In1 Li1 Te3 Zr1 in P21/m, No. 11 by ML-r2SCAN+rVV10 → electron effective mass m* 0.59 mₑ
In2Si2O7 in C2/m, interstitial Si by ML-HSE06 (remark: further charges may be stable) → (0/+) level relative to the valence band maximum 4.24 eV
Ba2 Gd2 Hf3 O14 Pb3 in P21/c, No. 14 by ML-r²SCAN → predicted VBM–CBM gap 3.13 eV
As1 Be1 Lu1 Te1 in P3m1, No. 156, iodine substitutional on tellurium by ML-r2SCAN with HSE06 band edges (remark: further charges may be stable) → (0/+) level relative to the valence band maximum 1.12 eV
amorphous Fe25Ni4Ti16Zr55 by ML-r²SCAN (remark: a learned potential made the glass; the modulus is about 15% above a fully relaxed glass's) → Young's modulus (Y) 72 GPa
B4 Ba1 Sc6 in P6/mmm, No. 191 by ML-r2SCAN, quasi-harmonic to first order → mean linear thermal expansion coefficient at room temperature from r2SCAN 10.3 ×10⁻⁶ K⁻¹
B14 Se31 Si2 Sr7 Te1 in Cc, No. 9 by ML-r2SCAN+rVV10 → shear modulus G 21.6 GPa
silver selenogallate (AgGaSe2) in I-42d, No. 122, magnesium substitutional on gallium by ML-HSE06 (remark: further charges may be stable) → (−/0) level relative to the valence band maximum 0.02 eV
Ti6VBi2 in P-62m, (11-21) surface by ML-r2SCAN+rVV10 → E_vac − EF 3.92 eV
fcc nickel, rhodium dissolved at low concentration by ML-r²SCAN → heat of solution with respect to the pure elemental solute 0.18 eV
Hf5B6 in Pmma, (112) surface by ML-r²SCAN → surface energy σ 2.88 J/m2
B4 Ni1 W2 in Immm, No. 71 by ML-r²SCAN → ħω_p 4.54 eV
Ca3 Li6 Mn3 Se16 Sn4 in Cc, No. 9 by ML-r2SCAN+rVV10 → Tr(κL)/3 of the isotopically pure material at room temperature (BTE, r2SCAN functional) 0.91 W/m·K
LaAlO3–KTaO3 heterointerface on a (001) LaInO3 substrate by an ML model of a dielectric-dependent hybrid + spin-orbit coupling (remark: this method failed a lab check) → conduction band offset (second layer relative to the first layer) -1.42 eV
Ca2 N4 P1 Sm1 in P21/m, No. 11, (10-1) surface plane by ML-r²SCAN → surface energy σ 1.04 J/m2
crystalline TiCa on amorphous Al2O3 by ML-r²SCAN (remark: a learned potential made the glass; this method failed a lab check) → EWF 3.21 eV